Machine-learning estimates (not calculations):

ML-DFT (r2SCAN) run on Y3HfZn5 [Cmcm] finished: bulk modulus B = 76 GPa
ML-DFT (r2SCAN) run on MgInGaTe4 [I-4] finished: bulk modulus B = 27.0 GPa
ML-DFT (r2SCAN) run on Sc16Ta3Mn9Cu4 [C2/m] finished: bulk modulus B = 73 GPa
ML-r2SCAN+rVV10 run on Sb2InTe [Cmcm] finished: bulk modulus B = 40.1 GPa